Output of a DFT surrogate for materials that may not exist (not calculations):

Calculations on tetragonal PbCaS$_{2}$ in I4$_{1}$/amd with ML-HSE06 yield an estimated energy band gap of 1.87 eV. With ML-HSE06, we obtain for hexagonal Ga$_{5}$C$_{3}$N(10$\bar{1}$0) in P6$_{3}$/mmc (from the bulk band edges) a VBM depth below vacuum of 4.90 eV. With ML-r2SCAN+rVV10, we obtain for the TaTe$_{2}$ (20$\bar{1}$) (C2/m)/InSe (0001) (P6$_{3}$/mmc) interface (remark: this method failed a lab check) a work of separation of 0.25 J/m². With ML-r2SCAN, we obtain for YSc2Ag3Ir6Au12 in R-3m an estimated energy band gap of 0.00 eV. With ML-r2SCAN+rVV10, we obtain for Cu12Ge3AsS16 in Amm2 a G of 28.5 GPa. With ML-r2SCAN with HSE06 band edges, we obtain for N incorporated on the O sublattice (NO) in monoclinic yttrium disilicate (Y$_{2}$Si$_{2}$O$_{7}$) in P2$_{1}$/c (remark: further charges may be stable) a (1+/0) CTL above the VBM of 1.32 eV. With ML-r2SCAN, we obtain for Ga2Zr2SnGeThO13 in P3 a high-frequency relative permittivity of 4.40. With ML-HSE06, we obtain for monoclinic Ti$_{3}$O$_{13}$P$_{3}$ in P2$_{1}$/m a high-frequency relative permittivity of 3.41. Calculations on monoclinic Sn$_{2}$PtIrLa in P2$_{1}$/m with ML-r2SCAN yield an unscreened plasma frequency of 3.98 eV. With ML-r2SCAN, we obtain for monoclinic C$_{16}$H$_{17}$ClO$_{6}$ in C2 an ε$_{∞}$ (r2SCAN) of 2.70. Calculations on the crystalline MoNbN$_{2}$–a-ZrO$_{2}$ interface with ML-r2SCAN (remark: a learned potential made the glass; this method failed a lab check) yield a gate electrode EWF of 3.71 eV. With ML-r2SCAN+rVV10, we obtain for amorphous Ga62Sn38 oxide (remark: a learned potential made the glass) a density (d) of 5.91 g cm⁻³.